fwiw the ML-estimated bandgap of Ti2SN2 is 1.7 electron-volts
fwiw the ML-estimated static relative permittivity of Mn₂TiWF₁₂ (manganese titanium tungsten fluoride) is 7.0